formula	space group	system	method	remark	result
amorphous Ta92Al8 oxide	-	-	ML-r²SCAN with HSE06's shift	a learned potential made the glass; this method failed a lab check	predicted Tauc gap 4.70 eV
monoclinic K2MgHgAs3P3O18	P2_1	neutral P-site vacancy (VP), μ_P at the P-rich limit	ML-DFT (r2SCAN)	-	formation energy 11.33 eV
tetragonal Mg5Si3TeH2O14	P-4	-	ML-r²SCAN+rVV10	-	shear modulus 33.3 GPa
rhombohedral Sr2AsI	R-3m	-	ML-r²SCAN and r²SCAN+rVV10	-	electronic permittivity 5.28